Estimated by a model fitted to DFT

Formula	Symmetry	Case	Theory	Remark	(0/1+) donor level above the valence band [eV]
ordered Hf₀.₅Zr₀.₅O₂	Pc, No. 7	complex formed by a Cu-on-Hf substitution and a Li-on-Zr substitution, compositionally ordered alloy	estimated HSE06	shallow levels aren't counted	0.57